Estimates for ideal, clean interfaces

surrogate r²SCAN+rVV10 predicts that the NaCl-type ThP(100)/cubic CdSe(110) interface (remark: this method failed a lab check: work of separation) has an interface separation energy of 1.03 J/m2.
surrogate r²SCAN+rVV10 predicts that the cubic YIr₂(111)/CsCl-type PrMg(100) interface has an interface separation energy of 3.33 J/m2.